These calculated values have been blurred a little, so none is exact

Compound	Symmetry	System	Method	Remark	Result
zinc-blende ZnTe	-	-1 state of As on Te moving with a neighbouring V_Te	approximate r2SCAN	-	activation energy for migration (in all three dimensions) 2.22 eV
rutile TiO2	-	Hf substituting Ti and migrating via a Ti vacancy [-4]	approximate HSE06	-	migration barrier (along [0 0 1]) 2.29 eV
bixbyite Y2O3	-	+5 state of P atom at an interstitial site	approximate r2SCAN	r2SCAN's barrier changed by -0.50 eV from the smaller supercell to the larger, so it may not be converged in the cell's size	kinetic barrier to long-range diffusion (in all three dimensions) 2.49 eV
ZrSiO4	I41/amd	interstitial Ni atoms with charge +2, zircon-type, unpaired electrons: 2	approximate HSE06	-	long-range migration barrier (along [0 0 1]) 0.85 eV
HfO2	Pca21	magnesium hopping via vacancies, polar orthorhombic, on Hf's site, paired with a vacancy of Hf, charge -6	approximate HSE06	The guest and the vacancy have formal charges of one sign, so they may repel, and be kept together only by the definition	long-range migration barrier (along [0 0 1]) 2.6 eV
GeO2	-	interstitial F in charge state +1, rutile	approximate r2SCAN	-	hopping barrier for long-range diffusion (along [1 -1 0]) 1.65 eV
AlAs	-	Cl atom at an interstitial site [-1], zinc-blende	approximate r2SCAN	r2SCAN's barrier changed by -0.40 eV from the smaller supercell to the larger, so it may not be converged in the cell's size	energy barrier for diffusion (excluding formation) (in all three dimensions) 0.87 eV
CdTe	-	La interstitial, q = +3, zinc-blende	approximate HSE06	The lowest form's or the saddle's largest moves, in the smaller cell and then in HSE06, add up to over 0.8 Å, so HSE06's value is less sure	energy barrier for diffusion (excluding formation) (in all three dimensions) 1.59 eV
ZrO2	P21/c	-2 state of the interstitial S atom, monoclinic	approximate HSE06	r2SCAN's barrier changed by +0.90 eV from the smaller supercell to the larger, so it may not be converged in the cell's size; The r2SCAN search in 240 sites also met a path whose top is at only about 1.1 eV	kinetic barrier to long-range diffusion (within the (1 0 0) plane) 2.39 eV
ZnS	F-43m	migration of interstitial cobalt, zinc-blende, charge +1, unpaired electrons: 2	approximate r2SCAN	-	migration barrier (in all three dimensions) 0.82 eV
4H-SiC	-	interstitial Pt atoms in charge state +2	approximate HSE06	-	energy barrier for diffusion (excluding formation) (within the (0 0 1) plane) 2.1 eV
In2O3	-	+3 state of As interstitial, bixbyite	approximate r2SCAN	-	migration energy (in all three dimensions) 1.68 eV
LaAlO3	-	interstitial W carrying total charge +2, rhombohedral, unpaired electrons: 2	approximate HSE06	If the spin changes on the way, to 0 unpaired electrons, the barrier in r2SCAN could be as low as 1.05 eV, or lower if opposite spins part; If the spin changes on the way, to 0 unpaired electrons, the barrier in HSE06 could be as low as 1.02 eV, or lower if opposite spins part	long-range migration barrier (along [1 2 -1]) 1.52 eV
MoS2	P63/mmc	Fe(i) in charge state 0, bulk 2H, unpaired electrons: 2	approximate r2SCAN	By the program's test, r2SCAN's top is a crossing of two electronic states, and not a smooth saddle; In r2SCAN, at the highest saddle, 1.0 electrons are in levels that lie above the host's conduction edge or under 0.15 eV below it, so they may be the host's, and the defect may not hold this charge there	energy barrier for diffusion (excluding formation) (within the (0 0 1) plane) 0.53 eV
BN	-	Sn interstitial carrying total charge +2, zinc-blende	approximate r2SCAN	-	energy barrier for diffusion (excluding formation) (in all three dimensions) 7.06 eV
zinc-blende GaSb	-	mobile interstitial P, q = -1	approximate r2SCAN	The final single points moved r2SCAN's barrier by +0.25 eV, so it depends on the k-points, or on which electronic state a run finds	migration barrier (in all three dimensions) 0.55 eV
hexagonal La2O3	-	Mg on the La site paired with a La vacancy with charge -4	approximate HSE06	The guest and the vacancy have formal charges of one sign, so they may repel, and be kept together only by the definition	rate-limiting migration barrier (within the (0 0 1) plane) 1.98 eV
BeO	P63mc	Na migration by the vacancy mechanism, wurtzite, on Be's site, paired with a vacancy of Be, charge -3	approximate r2SCAN	The guest and the vacancy have formal charges of one sign, so they may repel, and be kept together only by the definition	activation energy for migration (within the (0 0 1) plane) 2.06 eV
Al2O3	-	vacancy-mediated In_Al (V_Al partner) with charge -3, corundum	approximate r2SCAN	-	migration barrier (in all three dimensions) 2.91 eV
SiGe	F-43m	B atom at an interstitial site in charge state -1, ordered zinc-blende	approximate r2SCAN	-	migration enthalpy (in all three dimensions) 0.03 eV
rhombohedral YOF	-	interstitial Ga atoms [+3]	approximate HSE06	In r2SCAN a form with the displaced host atom further from the guest, or the host further rearranged, lies up to 0.4 eV below the lowest compact form; In r2SCAN the search met a form with two or more host atoms on other elements' sites, 2.1 eV under the path's top	diffusion barrier (within the (0 0 1) plane) 1.52 eV
CaF2	Fm-3m	Sb migration by the interstitial mechanism, fluorite-type, charge -1	approximate r2SCAN	The lowest form's or the saddle's largest moves, in the smaller cell and then in HSE06, add up to over 0.8 Å, so HSE06's value is less sure	activation energy for migration (in all three dimensions) 0.27 eV
rutile SnO2	-	interstitial La [+3]	approximate HSE06	The lowest form's or the saddle's largest moves, in the smaller cell and then in HSE06, add up to over 0.8 Å, so HSE06's value is less sure	migration barrier (in all three dimensions) 2.98 eV
WSe2	-	0 state of interstitial Zn atoms, bulk 2H	approximate HSE06	-	migration barrier (within the (0 0 1) plane) 0.78 eV
YF3	Pnma	interstitial Cr atoms carrying total charge 0, orthorhombic, unpaired electrons: 4	approximate HSE06	-	activation energy for migration (along [0 1 0]) 0.5 eV
α-quartz SiO2	-	N(i)^-1	approximate r2SCAN	The lowest form's or the saddle's largest moves, in the smaller cell and then in HSE06, add up to over 0.8 Å, so HSE06's value is less sure	migration enthalpy (in all three dimensions) 1.32 eV
rock-salt MgO	-	As in interstitial configuration in the -1 charge state	approximate HSE06	-	migration energy (in all three dimensions) 0.93 eV
TaC	Fm-3m	Au_Ta–V_Ta complex, rock-salt	approximate r2SCAN	-	energy barrier for diffusion (excluding formation) (in all three dimensions) 3.92 eV